Properties predicted by machine learning for known or invented materials (not calculations):

ML-DFT-r2SCAN run on BeMoSiO6 in P1 finished: estimated direct band gap = 3.26 eV